ML estimates for known or invented materials

ML-r²SCAN with HSE06 band edges run on CaAuGaO4 in C2/c, Al on Ga's site, in the growth that favours it most (remark: further charges may be stable) finished: formation energy with Fermi level at valence band top (charge +2) = 0.63 eV